Surrogate-model predictions

compound	system	method	remark	result
monoclinic hafnium oxide	interstitial Cu next to O-site P	ML-estimated HSE06	shallow levels aren't counted	transition level above valence band (+7/+6) 1.22 eV
4H-silicon carbide	C-site Sc next to Si-site Pt	estimated HSE06	shallow levels aren't counted	transition level below conduction band (-2/-3) 0.21 eV
corundum alumina	Cu–vacancy pair moving on the Al sublattice, q = -5	ML-predicted r2SCAN	-	migration barrier 2.24 eV